## Nb6CoRu5 (C2/m)
ML-r2SCAN results
reflectance at 550 nm: 60.1 %

## Pb3Se2I2 (C2/m)
ML-r2SCAN+rVV10 results
formation enthalpy with spin-orbit coupling: -0.55 eV per atom